Sn2MoO4(SO4) in I-4 was studied in ML-r2SCAN+rVV10, where its shear elastic modulus equals 23.4 GPa.
La4Bi3Se in I4/mmm was studied in ML-DFT-r2SCAN, where its enthalpy of formation equals -1.55 eV/atom.
AlPa₂C in P6₃/mmc was studied in ML-DFT-r2SCAN, where its shear elastic modulus equals 49.0 GPa.
Within ML-DFT-r2SCAN, Hg₁₂VTi₂₀N₁₅ in P1̄ is found to have a shear elastic modulus of 57 GPa.